Estimates, from a fitted model

# ML-estimated volume per atom [Å³]; ML-estimated bulk modulus [GPa]; ML-estimated formation enthalpy [eV/atom]
Tm3Sc5Bi2O15 = 12.73, 155, -3.3
NiSb3Zr2 = 21.6, 102, -0.70
Dy2B5Pd14 = 13.81, 173, -0.54
InH5C3Br3N = 16.87, 10.2, -0.29
K2Se2WF4 = 21.2, 19.0, -2.2
Sr4P2(Mo2O7)3 = 13.26, 95, -2.6
NaInW2O6 = 11.84, 156, -2.0
LaB4H2FO8 = 9.97, 86, -2.7